These calculated values have been blurred a little, so none is exact.

This section concerns a crystalline Ta3VN4 gate on a-ZrO2, with 4.5 O/nm² at the interface (remark: a learned potential made the glass), whose unrelaxed work of separation in approximate DFT-r2SCAN is 4.6 J/m².
The approximate DFT-HSE06 result for the binding energy (positive if they attract) (between neutral defects) of Ge on Si's site next to vanadium (V, which isn't a vacancy) on Si's site in 4H-SiC (P63mc) is -0.34 eV.
With approximate DFT-HSE06, the binding energy (positive if they attract) (between neutral defects) for Cl incorporated on the O sublattice adjacent to an O vacancy defect (Cl_{O}–Vac_{O}) in wurtzite ZnO (P6_3mc, No. 186) is about 0.44 eV.
When Zn incorporated on the Ga sublattice adjacent to a N vacancy defect (Zn_{Ga}–Vac_{N}) in wurtzite GaN is treated with approximate DFT-r2SCAN, the lowest energy found relative to the nearest pair (charge +2, 3.74 Å apart) is about 1.0 eV.
Approximate DFT-HSE06 | an interfacial Si impurity occupying the Al, Ga or In site in the In0.5Al0.5P-on-In0.5Ga0.5P(001) heterostructure (1.55×10¹⁴ per cm²) | energy relative to the main interface site (in place of In, in the fourth atomic layer of In0.5Ga0.5P) | about 0.0 eV
Approximate r²SCAN (VASP) puts the segregation energy per defect for a Σ27(115) grain boundary in Co with H at interstitial sites 1 and 3 and substitutional Si at the tight site at about -0.13 eV.
Property: vacancy formation energy; system: vacancy-mediated Sn diffusion on the Pt sublattice in fcc Pt; approximate DFT-r2SCAN value: about 0.8 eV.
The entry for the amorphous Ti0.50Ge0.50 contact to Ge with As substituted for Ge at film site 12 (neighbours: 7 Ti, sample 2) records the approximate r²SCAN (VASP, relaxed) segregation energy from the bulk as -1.5 eV.
In the approximate DFT-r2SCAN description of Zn hopping between interstitial positions in rutile GeO2 (doubly positive), the upper bound on the migration barrier (in all three dimensions) is 2.6 eV.
